Hf3Te4 [C2/m]
functional: ML-r2SCAN
opaque-surface solar absorptance α_sol: 58.0 %

YGa3 [P63/mmc]
functional: ML-r2SCAN
product of resistivity and electron mean free path along the least favourable axis: 28.0 ×10⁻¹⁶ Ω m²

MgTiNi5As3P [C2]
functional: ML-r2SCAN
spin polarization of the current: 10 %

MgNi2O3 [Immm], calculated at 300 K
functional: ML-r2SCAN+U
% of heat-carrying phonon scattering from 4ph processes: 5.9

MnRhO4 [P21/c]
functional: ML-r2SCAN+U
elastic tensor component C66: 205.3 GPa

AgIn5S8 [C2]
functional: ML-r2SCAN shifted to the HSE06 gap
coefficient of direct absorption for 589 nm light: 2.5 per μm

K2AgGa3F12 [P63/mmc]
functional: ML-r2SCAN
E_form (SOC): -2.76 eV per atom

Na3La5SnSe6S5 [Cmm2]
functional: ML-r2SCAN
elastic tensor component C66: 21.1 GPa

LaIr6Mn6 [Immm]
functional: ML-r2SCAN
optical absorption per unit volume of a small spherical particle in water between 700 and 1350 nm: 3.75 μm²/μm³

V2Rh3Zn2 [R-3m]
functional: ML-r2SCAN
magnetic moment: 0.001 μ_B/atom

BaTb2S4 [Pnma]
functional: ML-r2SCAN+rVV10
frequency of the highest phonon mode: 335 cm^-1

BaSr2HgF8 [I4/mmm]
functional: ML-r2SCAN
electronic band gap at the r2SCAN level without SOC: 3.93 eV